These calculated values have been blurred a little, so none is exact

## ordered Hf0.5Zr0.5O2 (Pc), Hf-site W complexed with Hf-site Y, ordered alloy phase
approximate HSE results
binding energy (positive if they attract) (W_Hf(+1) + Y_Hf(-1) → W_Hf–Y_Hf(0)): 0.28 eV

## polar orthorhombic HfO2 (Pca2_1), O-site N complexed with O-site N
approximate HSE results
binding energy (positive if they attract) (N_O(0) + N_O(+1) → N_O–N_O(+1)): 2.09 eV

## C-type Y2O3, Y-site Ca complexed with O-site F
approximate HSE results
transition level above valence band (+1/0): 1.11 eV

## monoclinic ZrO2 (P21/c), vacancy of O next to interstitial H
approximate HSE results
remark: the atom fills the vacancy
transition level above valence band (0/-1): 5.01 eV

## β-Ga2O3 (C2/m), Ca on Ga's site next to Fe on Ga's site
approximate HSE results
binding energy (positive if they attract) (Fermi level at the host's own trapped hole's level): 0.58 eV

## ZnGaInO4 (P2/m), Ga-site Sn complexed with an In vacancy defect, ordered alloy phase
approximate HSE results
remark: Sn_Ga–v_In(+2) can rearrange into a lower defect; the host may rearrange around Sn_Ga–v_In(+2); a lower state of Sn_Ga–v_In(+2) may be missing; the host may rearrange around Sn_Ga–v_In(+1); Sn_Ga–v_In can rearrange into a lower defect
transition level above valence band (+2/+1): 0.31 eV

## w-AlN, Al-site Ti complexed with H at an interstitial site
approximate HSE results
binding energy (positive if they attract) (Ti_Al(0) + H_i(-1) → Ti_Al–H_i(-1)): 0.98 eV

## alpha-Ge, substitutional S atom complexed with a substitutional Sn atom
approximate HSE results
transition level above valence band (+2/+1): 0.07 eV

## wurtzite GaN, N-site As complexed with N-site P
approximate HSE results
binding energy (positive if they attract) (As_N(+1) + P_N(+1) → As_N–P_N(+2)): 0.84 eV

## C (Fd-3m), substitutional As atom complexed with a substitutional O atom
approximate HSE results
binding energy (positive if they attract) (As_C(+1) + O_C(0) → As_C–O_C(+1)): 1.7 eV

## diamond cubic Si (Fd-3m), Sn on Si's site next to interstitial O
approximate HSE results
binding energy (positive if they attract) (between neutral defects): 0.36 eV

## MgO (Fm-3m), Mg-site B complexed with Mg-site Ti
approximate HSE results
remark: B_Mg–Ti_Mg can rearrange into a lower defect
transition level above valence band (0/-1): 5.63 eV